ML-r2SCAN+U predicts that K2GeN5·H2O in Pnma (remark: without LO-TO splitting) has an ω<sub>max</sub>(Γ) of 3628 cm-1.
ML-DFT-r2SCAN gives Ir<sub>2</sub>ZrB<sub>2</sub>N in I-4m2 (remark: without LO-TO splitting) an ω<sub>max</sub>(Γ) of 989 cm-1.
ML-r2SCAN+rVV10 gives SnPtS in Pca2<sub>1</sub> (remark: without LO-TO splitting) an ω<sub>max</sub>(Γ) of 319 cm-1.
ML-r2SCANh gives PrSbO<sub>4</sub> in P2<sub>1</sub>/c (remark: without LO-TO splitting) an ω<sub>max</sub>(Γ) of 773 cm-1.